Estimates for ideal, clean interfaces

With surrogate r2SCAN+rVV10, we obtain for a film of Mg4Ta2O9(0001) (P-3c1) on TeO3(0001) (R-3c) a work per unit area to separate the interface into two free surfaces of 1.88 J/m². Calculations on a film of TaN(11-20) (P-6m2) on Ni(110) (Fm-3m) with surrogate r2SCAN+rVV10 yield a work per unit area to separate the interface into two free surfaces of 3.61 J/m².